Formula & Symmetry & Theory & Remark & Result \\
\hline
Cr$_{6}$C & P$\bar{3}$1c & ML-r²SCAN & - & mean sound speed 4.43 km/s \\
CsYI$_{4}$ & C2/c & ML-r2SCAN+rVV10 & - & cohesive energy 3.48 eV/atom \\
C16H6O10Si2 & I4122 & ML-r2SCAN+rVV10 & - & Debye temperature 351 K \\
La$_{3}$In$_{9}$Mo$_{3}$Ir$_{5}$Au$_{2}$ & Pmmn & ML-r²SCAN & - & unscreened plasma energy of free electrons 2.61 eV \\
EuAg$_{2}$SiSe$_{3}$S & P1 & ML-r2SCAN+rVV10 and r2SCAN & - & largest longitudinal g 75 mV m/N \\
C$_{2}$H$_{7}$K$_{2}$NO$_{13}$V$_{2}$ & P$\bar{1}$ & ML-r2SCAN+U & - & density 2.30 g/cm³ \\
BaTeOF$_{4}$ & Ima2 & ML-r²SCAN & - & Debye temperature of the mean phonon frequency 469 K \\
ScTl$_{3}$AgAu$_{5}$ & R$\bar{3}$m & ML-r²SCAN & - & resistivity times mean free path along worst axis 17.6 ×10⁻¹⁶ Ω m² \\
Mg$_{6}$VAg$_{5}$ & Cmmm & ML-r²SCAN & - & volume 18.2 Å³ per atom \\
Sc$_{2}$CoNiGa & Imm2 & ML-r²SCAN & - & size of the spin polarisation at Fermi level 1.2 % \\
Y$_{3}$Mg$_{3}$Ti$_{2}$Al$_{2}$Zn$_{2}$Fe$_{3}$ & R3m & ML-r²SCAN & probably metallic, and in good metals electrons carry most of the heat & minimum lattice thermal conductivity 0.89 W/(m K) \\
Ga$_{2}$Fe$_{2}$O$_{7}$ & Fd$\bar{3}$m & ML-r2SCAN+U & - & volume 9.84 Å³ per atom \\